Surrogate-model predictions

hexagonal MoC(10-10) on top of cubic Dy<sub>2</sub>O<sub>3</sub>(110) by ML-predicted r2SCAN+rVV10 (remark: this method failed a lab check: work of separation) => work of separation 1.35 J/m²
trigonal Sc<sub>2</sub>C(0001) on top of cubic Mg<sub>2</sub>Ge(111) by ML-predicted r2SCAN+rVV10 (remark: this method failed a lab check: work of separation) => work of separation 1.42 J/m²
Fm-3m LaTe(100) on P-3m1 TiTe2(0001) by ML-predicted r2SCAN+rVV10 => work of separation 1.11 J/m²
hexagonal Ru(10-11) on top of cubic NbIr<sub>3</sub>(111) by ML-predicted r2SCAN+rVV10 => work of separation 5.86 J/m²
cubic Al(110) on top of tetragonal V<sub>3</sub>B<sub>2</sub>(201) by ML-predicted r2SCAN+rVV10 => work of separation 3.35 J/m²
cubic Pd(100) on top of rhombohedral Ba<sub>3</sub>As<sub>2</sub>O<sub>8</sub>(01-12) by ML-predicted r2SCAN+rVV10 (remark: this method failed a lab check: work of separation) => work of separation 0.83 J/m²
orthorhombic CaH<sub>2</sub>(011) on top of trigonal Pr<sub>2</sub>O<sub>2</sub>S(01-11) by ML-predicted r2SCAN+rVV10 => work of separation 0.88 J/m²
cubic LiZn(110) on top of hexagonal SrAs(10-10) by ML-predicted r2SCAN+rVV10 (remark: this method failed a lab check: work of separation) => work of separation 1.27 J/m²
Fm-3m Ag(100) on I4/mmm Rb2HgO2(101) by ML-predicted r2SCAN+rVV10 (remark: this method failed a lab check: work of separation) => work of separation 0.5 J/m²
orthorhombic TaB(111) on top of cubic LaRh<sub>2</sub>(100) by ML-predicted r2SCAN+rVV10 => work of separation 3.84 J/m²
orthorhombic PdGe(111) on top of trigonal MgBr<sub>2</sub>(0001) by ML-predicted r2SCAN+rVV10 (remark: this method failed a lab check: work of separation) => work of separation 0.42 J/m²
CoAl(110) on MgO(110) (rock salt structure) by ML-predicted r2SCAN+rVV10 (remark: this method failed a lab check: a work of adhesion's change between two substrates) => work of separation 2.08 J/m²
hexagonal Re(0001) on top of tetragonal MnPt(101) by ML-predicted r2SCAN+rVV10 => work of separation 4.54 J/m²
F-43m GaN(111)A on P63/mmc MoS2(0001) by ML-predicted r2SCAN+rVV10 => work of separation 0.66 J/m²
TaN(11-20) [P-6m2] on top of cubic PtAl(111) by ML-predicted r2SCAN+rVV10 => work of separation 3.49 J/m²
P-62m Pd2Si(10-10) on Pmmn RuB2(110) by ML-predicted r2SCAN+rVV10 => work of separation 3.28 J/m²